Estimates, from a fitted model

Columns: ML-estimated thermal conductivity [W/(m K)]; ML-estimated formation enthalpy [eV/atom]; ML-estimated temperature of fusion [kelvin]; ML-estimated elastic modulus E [GPa]; ML-estimated average volume per atom [Å³]
Sc0.91Yb0.09BO3 (R-3c, #167) | 14, -3.4, 1941, 200, 10.33
Sm0.69Y0.31S | 22, -2.3, 2294, 110, 22.1
Sr(KO)2 | 3.0, -2.0, 1447, 62, 19.94
Li2TiS3 (C2/c, #15) | 1.3, -1.5, 1186, 77, 16.40
Dy2Yb2Nd2Si6O21 | 3.4, -3.5, 2121, 180, 12.94
Sb0.97Bi0.03SI | 0.9, -0.32, 694, 27, 29.6
Cd0.93Be0.07Te | 2.3, -0.49, 1234, 40, 32.4
CsDyCdS3 | 1.1, -1.7, 1477, 44, 28.1
OInSCl2 | 1.1, -1.1, 584, 25, 24.0
NaAgSe | 0.78, -0.68, 1153, 45, 21.8
Zr11H9ClN2 | 14, -0.9, 1745, 150, 13.12
PCo3 | 3.6, -0.40, 1380, 200, 10.94
Cd0.98Ni0.02Se | 4.8, -0.71, 1464, 41, 27.8
bismuth monosulfide (BiS) | 0.9, -0.30, 959, 45, 26.7
ZrFeSb | 9, -0.59, 1739, 160, 18.64
La3AlHgS7 | 0.75, -1.9, 1532, 73, 23.8
LiNiSbO4 | 4.9, -1.8, 1719, 170, 10.55
SnSe2Pb | 1.0, -0.46, 1174, 63, 27.7
CdSiN2 (I-42d, #122) | 14, -0.72, 1871, 240, 11.72
Si0.96Ga0.04 | 31, -0.02, 1380, 130, 20.5
Ba2Ge0.85Si0.15 | 0.51, -0.53, 1204, 30, 38.8
La0.85Gd0.15Zn0.6Sb2 | 7.4, -0.9, 1463, 80, 27.2
Sr0.02Ca0.988Zn0.984Fe0.005Cd0.003Si2O6 | 3.9, -3.0, 1567, 160, 11.19
Ba0.9Sr0.1SO4 | 2.1, -2.5, 1202, 54, 14.29
ScNi13 | 56, -0.15, 1631, 220, 11.57
Rb2Be5Zn6P8 | 3.8, -0.46, 1526, 100, 17.82
K2ZrTeO6 (R3, #146) | 5.4, -2.4, 1918, 230, 13.28
Ba9Fe3Al3Ni3Sb13 | 1.0, -0.78, 1292, 62, 29.2
HgNiFe4S8 | 2.0, -0.51, 1174, 80, 17.54
rubidium orthovanadate (Rb3VO4) | 1.1, -2.3, 1225, 31, 20.2
SbSe0.6S0.4I | 0.72, -0.30, 685, 27, 30.6
Cs2Ag4S3 (C2/m, #12) | 0.31, -0.62, 1020, 32, 25.9